Estimates from a network trained on simulations for known or invented materials

- Zr10Co2As5Rh3 in P321: ML-r²SCAN bare plasma frequency ω_pl 1.85 eV
- AgTc4TmN2 in P-6m2: ML-r²SCAN ħω_p (r²SCAN) 4.11 eV
- Pt2Ru3PdNi6Fe6 in P-6m2: ML-r²SCAN bare plasma frequency ω_pl 3.59 eV
- Ir8SiCo2 in C2/m: ML-r²SCAN bare plasma frequency ω_pl 2.98 eV
- Pt7Mn8B in I4/mmm: ML-r²SCAN bare plasma frequency ω_pl 2.50 eV
- Sr2AcSi2 in P21/m: ML-r²SCAN bare plasma frequency ω_pl 1.45 eV
- Sn2ZnMg3Y3 in P-62m: ML-r²SCAN bare plasma frequency ω_pl 2.35 eV
- RhSn14Co in Fm-3m: ML-r²SCAN bare plasma frequency ω_pl 3.59 eV